Approximate values: calculated results with some random noise added.

System: the germanium-hydrogen pair (Ge_Al–H_i) in α-alumina (R-3c); functional: approximate HSE06; (1−/2−) level relative to the valence band maximum: about 6.11 eV.
The approximate r2SCAN functional places the (4+/3+) level relative to the valence band maximum for the tungsten-vacancy pair (W_Hf–V_O) in monoclinic hafnium oxide at 1.91 eV.
For a system consisting of Si on Al's site next to a vacancy of N in wurtzite AlN (P63mc), the approximate PBE0 (1+/0) level relative to the valence band maximum is 4.2 eV.
For the vacancy-hydrogen pair (V_W–H_i) in 2H-tungsten disulfide (P6_3/mmc), the approximate HSE06 (0/1−) level relative to the valence band maximum is about 0.1 eV.
